Machine-learning estimates, not calculations

ZrSiO4, As_O with a neighbouring V_O in the -1 charge state, zircon-type by ML-predicted HSE06 -> migration enthalpy 4.08 eV